These calculated values have been blurred a little, so none is exact.

Note that the approximate r2SCAN+rVV10 with HSE06 band edges valence-band edge of PdS2 above that of LaOCl for LaOCl on PdS2 (remark: this method failed a lab check: barrier for holes) is 1.84 eV.
[approximate r2SCAN+rVV10 with HSE06 band edges] The valence-band edge of Bi2Se3 above that of LaOBr for a LaOBr/Bi2Se3 van der Waals heterostructure (remark: this method failed a lab check: barrier for holes) is about 1.65 eV.
The approximate r2SCAN+rVV10 with HSE06 band edges functional places the valence-band edge of Mo0.25W0.75S2 above that of WSeTe for a WSeTe/W0.75Mo0.25S2 van der Waals heterostructure (remark: this method failed a lab check: barrier for holes) at about -1.42 eV.
With the approximate r2SCAN+rVV10 with HSE06 band edges functional, the valence-band edge of PtTeSe above that of Mo0.25W0.75Te2 for Mo0.25W0.75Te2 on PtTeSe (remark: this method failed a lab check: barrier for holes) works out to about -0.8 eV.
Checked the approximate r2SCAN+rVV10 with HSE06 band edges valence-band edge of ZrNCl above that of MgAl2S4 for a MgAl2S4/ZrNCl van der Waals heterostructure (remark: this method failed a lab check: barrier for holes) and got about -1.7 eV.
For reference, the approximate r2SCAN+rVV10 with HSE06 band edges valence-band edge of PbI2 above that of WSTe for a WSTe/PbI2 van der Waals heterostructure (remark: this method failed a lab check: barrier for holes) is -2.5 eV.
What does approximate r2SCAN+rVV10 with HSE06 band edges give for the valence-band edge of PtSeTe above that of WSeTe of WSeTe on PtSeTe (remark: this method failed a lab check: barrier for holes)? about 0.34 eV.
Approximate r2SCAN+rVV10 with HSE06 band edges | a PbBi2Te4/Bi2Te3 van der Waals heterostructure (remark: this method failed a lab check: barrier for holes) | valence-band edge of Bi2Te3 above that of PbBi2Te4 | -0.21 eV
The approximate r2SCAN+rVV10 with HSE06 band edges value of the valence-band edge of CaFI above that of LaOCl for a LaOCl/CaFI van der Waals heterostructure (remark: this method failed a lab check: barrier for holes) is about 0.96 eV.
Based on approximate r2SCAN+rVV10 with HSE06 band edges, the valence-band edge of PtS2 above that of WSi2N4 for a WSi2N4/PtS2 van der Waals heterostructure (remark: this method failed a lab check: barrier for holes) is estimated at -1.17 eV.
For the valence-band edge of MoTeS above that of ZrSeS for ZrSeS on MoTeS (remark: this method failed a lab check: barrier for holes), the approximate r2SCAN+rVV10 with HSE06 band edges value is about -0.1 eV.
With the approximate r2SCAN+rVV10 with HSE06 band edges functional, the valence-band edge of In2Se3-tet above that of GeBi2Te4 for a GeBi2Te4/In2Se3-tet van der Waals heterostructure (remark: this method failed a lab check: barrier for holes) works out to about -0.35 eV.
Result for an YOI/SnO van der Waals heterostructure (remark: this method failed a lab check: barrier for holes), approximate r2SCAN+rVV10 with HSE06 band edges level, valence-band edge of SnO above that of YOI: about 1.46 eV.
For reference, the approximate r2SCAN+rVV10 with HSE06 band edges valence-band edge of MoSi2N4 above that of BiOBr for a BiOBr/MoSi2N4 van der Waals heterostructure (remark: this method failed a lab check: barrier for holes) is 1.93 eV.
The value we adopt for the approximate r2SCAN+rVV10 with HSE06 band edges valence-band edge of MgAl2S4 above that of GaSe of a GaSe/MgAl2S4 van der Waals heterostructure (remark: this method failed a lab check: barrier for holes) is 0.0 eV.
We report the approximate r2SCAN+rVV10 with HSE06 band edges valence-band edge of MgPSe3 above that of GaS for GaS on MgPSe3 (remark: this method failed a lab check: barrier for holes) as about 0.14 eV.
As for LaOBr on HfS2 (remark: this method failed a lab check: barrier for holes), the valence-band edge of HfS2 above that of LaOBr with approximate r2SCAN+rVV10 with HSE06 band edges comes out at about 1.0 eV.
